Crystal  Symmetry  System  Method  Remark  Result
C2/c Cu6Sn5(001) on Pnnm FeP2(010)  -  -  ML-r2SCAN+rVV10  this method failed a lab check  separation work 1.67 J/m²
V$_{4}$HfGeO$_{14}$  #14  -  ML-DFT-r2SCAN  -  optical permittivity ε$_{opt}$ 3.91
Nb solute in W at 750 K  -  -  ML-DFT-r2SCAN  -  grain boundary segregation free energy -0.31 eV
Fe$_{5}$ZnSc$_{4}$  #123  -  ML-DFT-r2SCAN  -  plasma energy 3.85 eV
InGeCSeI  #59  temperature: 300  ML-r2SCAN+rVV10  -  direction-averaged phonon thermal conductivity of the isotopically pure crystal at 300 K from the Boltzmann transport equation with r2SCAN 5.3 W/mK
amorphous 81.1PbO–7.8Ta$_{2}$O$_{5}$–7.8BaO–3.3Y$_{2}$O$_{3}$ (mol%)  -  -  ML-r2SCAN+rVV10  a learned potential made the glass  Young's modulus E 35.2 GPa
V$_{8}$Cu$_{4}$Pr  #81  neutral v$_{V}$, vanadium-rich environment  ML-DFT-r2SCAN  -  E$_{form}$ 1.66 eV
a-Si$_{36}$P$_{43}$Se$_{14}$Te$_{7}$  -  -  ML-r2SCAN+rVV10  a learned potential made the glass  Young's modulus E 38.2 GPa
Pt(NH$_{3}$)$_{2}$Cl$_{2}$ (dichlorodiammineplatinum(II))  #15  -  ML-r2SCAN+rVV10  -  ΔE$_{f}$ -0.54 eV atom⁻¹
Cu$_{3}$TaS$_{4}$ (copper tantalum sulfide)  #215  (100) surface plane, from the bulk band edges  ML-DFT-HSE06  -  valence band maximum below the vacuum level 5.20 eV
Sc$_{3}$Mo on amorphous Al$_{2}$O$_{3}$, with 4.5 interfacial O atoms per nm²  -  -  ML-DFT-r2SCAN  a learned potential made the glass  unrelaxed work of separation 3.30 J/m²
rhombohedral CaPdF$_{6}$(01-12) deposited on fcc Cu(110), lattice match 4  -  -  ML-r2SCAN+rVV10  this method failed a lab check  separation work 2.20 J/m²